ScCuSb<sub>4</sub>S<sub>8</sub> (F-43m, No. 216) by ML-DFT-r2SCAN => F<sub>vib</sub> including zero-point energy at 200 K 5.1 meV per atom